# Estimates from a network trained on simulations for materials that may not exist

ML-r²SCAN gives tetragonal Bi3Pd12La (space group P4/mmm, No. 123) a −Re(ε)/Im(ε) at a wavelength of 633 nm of 0.05. ML-r²SCAN gives monoclinic AlBiBa2 (space group P2_1/m, No. 11) a −Re(ε)/Im(ε) at a wavelength of 633 nm of 0.01.